Estimates, from a fitted model

Columns: ML-estimated forbidden gap [eV]; ML-estimated T_m [kelvin]
Mn0.21Zn0.79TiN2 1.80 1833
Ag0.2944Cu0.0256Bi2Te3 0.24 830
Pb0.9Ge0.1BiO2Br 2.55 1042
Cs2Sn0.95In0.1I5.9 1.20 707
ScHSe2O6 5.26 912
YAgHfSe4 (space group Imma, no. 74) 1.27 1523
Ba0.38Hg0.62Se 1.51 1107
Cd3.68Mn0.32Sb2I3 1.76 800
SnIn2O3F2 2.94 1248
PbSe0.98S0.02O3 3.90 975
AgLaGeS3.8Se0.2 2.69 1261
Al4Se3O (space group P63mc) 2.52 1322
LiNd2SbS6 1.63 1236
N2.25C0.75H3O2 5.09 330
Zr(CrO4)2 (space group P2_13, no. 198) 2.20 1312
Sr2NiW0.99Te0.01O6 3.19 2199
Ag2As2RuSe6 0.85 857
In5Cl8N 2.75 639
Cs2Tl2TiBr8 2.02 658
AgAl0.99Ga0.01Te2 (space group I-42d, no. 122) 2.20 1105
Li0.4Na0.6F 11.49 1083
BaGa2Si0.3Ge0.7S6 3.43 1272
CuGa0.38In0.62Se2 1.21 1231
Cu0.55Ga0.75Ge0.25S2 2.30 1239